Estimates, from a fitted model

Columns: ML-estimated volume per atom V₀ [Å³]; ML-estimated room-temperature thermal conductivity [W m⁻¹ K⁻¹]; ML-estimated rigidity modulus [gigapascals]; ML-estimated hardness H [GPa]; ML-estimated highest phonon frequency ω_max [cm⁻¹]
Cl3N2O4Ru4S4 is 18.1 3.05 17.5 3.73 1300
AlFe4NO8Si is 11.1 3.28 53 7.2 1100
AgSe5Tl is 26 0.451 10.2 0.80 250
NO5PTi is 13.6 3.26 34.3 4.75 1500
AsCaLiS4 is 22 1.69 15.7 1.79 460
BaSiAlO4F is 12.7 3.11 57 6.6 1000
K4Ga23 is 22 20.0 23.9 3.15 250
GaH9C3 is 10.2 2.65 5.1 1.31 3100
La5Ge4B2H18C6 is 12.0 2.50 28.2 3.53 2600
C14H8Cd3N10O6 is 11.8 2.02 9.3 2.03 3100
Ba5Ca4Ho8O21 is 15.6 1.54 63 7.4 630
F12Li3Na3Si2 is 11.4 1.99 21.2 2.69 780
H5C5IClO is 13.6 1.33 4.95 1.15 3500
Br3CrTl is 29 0.57 8.9 0.90 240
Mn2Sb0.95In0.05 is 17.9 3.66 24.4 1.89 240
N8TiZn4Zr3 is 11.9 3.57 82 11.3 740
Gd6MoSb2 is 28 2.73 31.2 2.64 170
Hf2H5AsNCl (P-1) is 13.8 2.96 20.4 2.86 2100
Ce2ClMn3 is 21 2.37 29.4 3.65 270
Nd0.8Yb0.2AlS2O is 17.6 1.80 46.1 5.2 650
AgInOSe is 18.0 1.10 25.5 1.72 450
Al3HoLa4O12 is 12.1 3.53 93 10.0 770
BaCo4Te4O12F2 is 14.4 1.30 32.3 4.37 770
P4Pt2Zr9 (P4/mbm) is 18.4 6.8 71 9.1 360